Surrogate-model predictions

[ML-predicted r2SCAN+rVV10] CuZn (110)/Al-terminated AlB2 (0001) (remark: this method has passed no lab check, and failed one on pairs that react): work of separation = 2.58 J/m²
[ML-predicted r2SCAN+rVV10] P21/c Ba2TiO4 (001) deposited on Pmn21 Cu2CdGeS4 (010): work of separation = 0.76 J/m²
[ML-predicted r2SCAN+rVV10] Pm-3m BaSnO3 (100) deposited on Pna21 BiInO3 (110): work of separation = 1.44 J/m²
[ML-predicted r2SCAN+rVV10] P3121 BeF2(10-10) on P-1 HfZrO4(101) [baddeleyite (-101)]: work of separation = 1.73 J/m²
[ML-predicted r2SCAN+rVV10] P63/mmc Nb2GaC (0001) deposited on Pnma GdGaO3 (001) (remark: this method failed a lab check: work of separation): work of separation = 3.03 J/m²
[ML-predicted r2SCAN+rVV10] Fm-3m Co2FeAl (100) deposited on P4/nmm PrOI (001) (remark: this method failed a lab check: work of separation): work of separation = 0.76 J/m²
[ML-predicted r2SCAN+rVV10] CoAl (110)/N-terminated tungsten carbide-structured TaN (0001) (remark: this method has passed no lab check, and failed one on pairs that react): work of separation = 4.15 J/m²
[ML-predicted r2SCAN+rVV10] R-3m RbSmO2 (0001) deposited on R-3m Sb2Te3 (0001): work of separation = 0.32 J/m²
[ML-predicted r2SCAN+rVV10] Fm-3m Co (111) deposited on P-6m2 WC (10-10): work of separation = 4.94 J/m²
[ML-predicted r2SCAN+rVV10] Pnnm CaCl2 (010) deposited on R-3m YOF (01-12): work of separation = 0.45 J/m²
[ML-predicted r2SCAN+rVV10] P63/mmc Os(0001) on Pm-3m KTaO3(100) (remark: this method failed a lab check: work of separation): work of separation = 0.61 J/m²
[ML-predicted r2SCAN+rVV10] Immm Ti3B4 (001) deposited on Cmcm BaZnOS (110) (remark: this method failed a lab check: work of separation): work of separation = 2.83 J/m²